Estimated by a model fitted to DFT

Te2O5(10-1)/K2Se(111) by ML-r²SCAN+rVV10 => work per unit area to separate the interface into two free surfaces 0.67 J/m2
Li2S(111)/hexagonal CdS(10-10) by ML-r²SCAN+rVV10 => work per unit area to separate the interface into two free surfaces 0.67 J/m2
Ti3InN(100)/Li2S(111) by ML-r²SCAN+rVV10 (remark: this method failed a lab check: work of separation) => work per unit area to separate the interface into two free surfaces 0.56 J/m2
ZrS2(0001)/GaF3(0001) by ML-r²SCAN+rVV10 => work per unit area to separate the interface into two free surfaces 0.12 J/m2
SrPd5(11-21)/Nb5Si3(110) by ML-r²SCAN+rVV10 => work per unit area to separate the interface into two free surfaces 3.84 J/m2
bcc W(100)/PbF4(001) by ML-r²SCAN+rVV10 (remark: this method failed a lab check: work of separation) => work per unit area to separate the interface into two free surfaces 6.3 J/m2
P21/c Co2Al9(101) on Cmcm YSi(001) by ML-r²SCAN+rVV10 => work per unit area to separate the interface into two free surfaces 2.43 J/m2
Cmc21 Rb2Se3(010) on I4/mmm SnF4(001) by ML-r²SCAN+rVV10 => work per unit area to separate the interface into two free surfaces 0.44 J/m2
Nb5Ge3(101)/HoTl(110) by ML-r²SCAN+rVV10 => work per unit area to separate the interface into two free surfaces 2.77 J/m2
Ag(100)/hexagonal Co(10-10) by ML-r²SCAN+rVV10 => work per unit area to separate the interface into two free surfaces 2.51 J/m2
ThOS(001)/TiO2(112) (I41/amd) by ML-r²SCAN+rVV10 => work per unit area to separate the interface into two free surfaces 1.25 J/m2
Bi(01-12)/CrO2(100) by ML-r²SCAN+rVV10 => work per unit area to separate the interface into two free surfaces 0.77 J/m2
TiO(001)/BP(110) by ML-r²SCAN+rVV10 (remark: this method failed a lab check: work of separation) => work per unit area to separate the interface into two free surfaces 2.36 J/m2
PdSb2(110)/KCl(100) by ML-r²SCAN+rVV10 (remark: this method failed a lab check: work of separation) => work per unit area to separate the interface into two free surfaces 0.31 J/m2
I4/mmm TiGa3(101) on Pmmn Cu3Ge(100) by ML-r²SCAN+rVV10 => work per unit area to separate the interface into two free surfaces 2.55 J/m2
I4/mcm Ta2B(211) on Fm-3m Pt(111) by ML-r²SCAN+rVV10 => work per unit area to separate the interface into two free surfaces 5.75 J/m2
YSb(100)/SnF4(001) by ML-r²SCAN+rVV10 (remark: this method failed a lab check: work of separation) => work per unit area to separate the interface into two free surfaces 0.92 J/m2
CoGa3(111)/MoSi2(110) by ML-r²SCAN+rVV10 => work per unit area to separate the interface into two free surfaces 2.62 J/m2
PtAl(110)/CeO2(110) by ML-r²SCAN+rVV10 (remark: this method failed a lab check: work of separation) => work per unit area to separate the interface into two free surfaces 2.33 J/m2
MoP(10-11)/WSi2(101) by ML-r²SCAN+rVV10 => work per unit area to separate the interface into two free surfaces 3.84 J/m2
ScGe(111)/MgAl2Se4(0001) by ML-r²SCAN+rVV10 (remark: this method failed a lab check: work of separation) => work per unit area to separate the interface into two free surfaces 0.35 J/m2
I-4 Zr3Te(100) on Pnma MgB4(001) by ML-r²SCAN+rVV10 (remark: this method failed a lab check: work of separation) => work per unit area to separate the interface into two free surfaces 2.86 J/m2
Hf5Ge3(10-10)/ScPtSb(110) by ML-r²SCAN+rVV10 (remark: this method failed a lab check: work of separation) => work per unit area to separate the interface into two free surfaces 3.07 J/m2
Mo(111)/NiAl(111) by ML-r²SCAN+rVV10 => work per unit area to separate the interface into two free surfaces 3.96 J/m2
R-3m PdCoO2(0001) on I4/mcm Ta5Si3(110) by ML-r²SCAN+rVV10 => work per unit area to separate the interface into two free surfaces 5.89 J/m2
TiSi(210)/YB4(001) by ML-r²SCAN+rVV10 => work per unit area to separate the interface into two free surfaces 3.01 J/m2
Zr5Al3C(0001)/ThS2(001) by ML-r²SCAN+rVV10 (remark: this method failed a lab check: work of separation) => work per unit area to separate the interface into two free surfaces 2.19 J/m2
cubic CdS(110)/SnF3(100) by ML-r²SCAN+rVV10 => work per unit area to separate the interface into two free surfaces 0.55 J/m2
ErMg(100)/FePt(100) by ML-r²SCAN+rVV10 => work per unit area to separate the interface into two free surfaces 4.19 J/m2
Nb3Si2(100)/YCu5(10-10) by ML-r²SCAN+rVV10 => work per unit area to separate the interface into two free surfaces 3.25 J/m2
P-421c Pd4S(001) on Fm-3m CaTe(100) by ML-r²SCAN+rVV10 (remark: this method failed a lab check: work of separation) => work per unit area to separate the interface into two free surfaces 1.55 J/m2
Ti2GaN(0001)/Ba3In2O6(001) by ML-r²SCAN+rVV10 (remark: this method failed a lab check: work of separation) => work per unit area to separate the interface into two free surfaces 2.89 J/m2